Estimates, from a fitted model

# ML-estimated unit-cell parameter c [angstroms]; ML-estimated room-temperature thermal conductivity [W/mK]
Ag1 F6 W1 [P-4c2] 10.04, 0.96
GdTi6Mn6 [P6/mmm] 5.08, 9.0
Cd1 F1 Sb1 Sr1 [P4/nmm] 9.42, 1.54
Sr3As1.2B0.8O2.76 [P6_3/mmc] 13.90, 2.15
SrCo0.45Ni1.55As2 [I4/mmm] 11.52, 14.7
Ga0.5In1.5S3 [P6_1] 15.95, 1.25
stoppaniite (Si6Be3Fe2O18) 8.58, 7.0
CaCo2Ge1.9Si0.1 [I4/mmm] 11.57, 34.7
Na1 Se2 Y1 [R-3m] 20.96, 3.23
Pb0.61Bi0.5Ti0.5Co0.39O3 [P4mm] 8.36, 1.38
ErMn0.9Al8.1Fe4Si6 [P42/nmc] 8.93, 4.99
CsZn2GaBr2O3 [R32] 23.86, 1.76
Gd2Al17 [P63/mmc] 7.22, 25.5
Al0.5B0.5N [P6_3mc] 5.70, 59
Cs1 Nb3 S10 Sr2 [P4/mmm] 12.73, 0.77
Ti0.9Gd0.1O1.962 [P4_2/nmc] 8.59, 3.08